Rough figures, taken from calculations and perturbed at random.

For the migration barrier (within the (1 0 0) plane) for Pd_{i} migration in monoclinic ZrO2 (+2 charge state), the approximate DFT-r2SCAN value is about 3.3 eV.
Modelling crystalline Mo3AlN4 on amorphous ZrO2 with 4.5 O/nm² between them (remark: a learned potential made the glass) with approximate DFT-r2SCAN, one finds that the unrelaxed work of separation is 4.84 J/m².
The value we adopt for the approximate HSE06 (Ansatz, on a learned potential's structure, coarse mesh) segregation energy per defect of the nitrogen-decorated Σ11(113) boundary in rhodium (interstitial site no. 1, supercell of 2 base cells) is about -0.35 eV.
The entry for a crystalline NiW gate on a-Al2O3, with 4.5 O/nm² at the interface (remark: a learned potential made the glass) records the approximate DFT-r2SCAN unrelaxed work of separation as about 1.96 J/m².
Turning to the interface between PdGe and Cd2SeTe (110) (remark: this method failed a lab check: a barrier's change between two contacts on one III–V crystal; this method failed a lab check: a barrier's change between two nitrides or other such compounds on Si or Ge), the approximate r2SCAN with HSE06 band edges electron barrier amounts to -0.6 eV.
Approximate DFT-r2SCAN | Y-vacancy-assisted migration of Y-site Mg in rhombohedral YOF (-4 charge state) (remark: 1 of the search's elastic bands or relaxations gave no result, which could hide a lower path; The guest and the vacancy have formal charges of one sign, so they may repel, and be kept together only by the definition) | upper bound on the migration barrier (in all three dimensions) | about 2.85 eV
Approximate r2SCAN with HSE06 band edges puts the electron barrier for the interface between Sc and 6H-SiC (000-1) (remark: this method failed its lab check) at 1.03 eV.
The entry for rhombohedral RbNdSe2 (0001) with an orthorhombic AgCuS (001) overlayer records the approximate r2SCAN+rVV10 work of separation as about 0.68 J/m².
Next is aluminum occupying Ge or Si lattice sites at the interface of Si0.5Ge0.5 on (111)-oriented silicon (1.95·10¹⁴ at./cm²) (remark: the alloy is an ordered stand-in), where approximate DFT-r2SCAN puts the energy relative to the main interface site (in place of Si, in the first atomic layer of Si) at about 0.17 eV.
